Estimates, from a fitted model

For the model, K4BiAs3Se7 gets an ML-estimated energy gap of 0.9 electron volts. The ML-estimated highest zone-center phonon frequency shown by Na2TiO3 is 768 cm^-1.